Machine-learning estimates, not calculations

Compound; Space group; Case; Method; Remark; Result
2H-MoS2; -; Se_S substitutional defect with Be at an interstitial site as its nearest neighbour; ML-HSE06; shallow levels aren't counted; transition level below conduction band (+2/+1) 0.56 eV
wurtzite GaN; P63mc; complex of the O_N substitutional defect and interstitial Mn at nearest-neighbour separation; ML-HSE06; shallow levels aren't counted; +1/0 transition level relative to the CBM (downward) 0.12 eV
4H-SiC; -; C-on-Si substitution with one F atom in place of a host Si atom as its nearest neighbour; estimated HSE06; shallow levels aren't counted; E_C − ε(+2/+1) 2.3 eV
C; Fd-3m; one Li atom in an interstitial position next to an interstitial Co atom; surrogate HSE06; shallow levels aren't counted; E_C − ε(0/-1) 0.05 eV
alpha-quartz GeO2; P3121; Ca_Ge-Si_Ge pair; ML-estimated HSE06; shallow levels aren't counted; E_C − ε(+2/+1) 4.87 eV
alpha-quartz SiO2; -; nearest-neighbor pair of a Na atom at an interstitial site and interstitial N; surrogate HSE06; shallow levels aren't counted; depth of the +3/+2 level below the CBM 7.54 eV
Hf0.5Zr0.5O2 in hafnia's polar orthorhombic form, with Hf and Zr in alternate (001) planes; -; La_Hf-Si_Zr pair; ML-HSE06; shallow levels aren't counted; charge transition level (+2/+1) below the conduction band minimum 5.11 eV
monoclinic HfO2; -; complex formed by Sn incorporated on the Hf sublattice and interstitial vanadium; ML-predicted HSE06; shallow levels aren't counted; double acceptor level (−/2−) below Ec 0.98 eV